compound; space group; functional; result
PrNi2Sn2(105) surface; No. 139; ML-r²SCAN; work function Φ 3.85 eV
Sc3SbSe3; No. 221; ML-r2SCAN+rVV10; bulk modulus B 75 GPa